These calculated values have been blurred a little, so none is exact.

[approximate r²SCAN] The work per unit area to separate the interface without relaxation for crystalline Hf3WN4 on top of ZrO2, with 4.5 O/nm² at the interface (remark: a learned potential made the glass) is 6.34 J/m2.
In the approximate r²SCAN+rVV10 description of the Fe(110)/single-layer phosphorene contact (remark: the sheet didn't stay whole), the energy per unit area to separate the interface into unrelaxed slabs is 3.6 J/m2.
The approximate r²SCAN+rVV10 data give the energy per unit area to separate the interface into unrelaxed slabs for the Ag(110)/single-layer MoTe2 contact as about 1.23 J/m2.
Density functional theory with approximate r²SCAN+rVV10 puts the energy per unit area to separate the interface into unrelaxed slabs for the Ga(010)/single-layer InSe contact at about 0.19 J/m2.
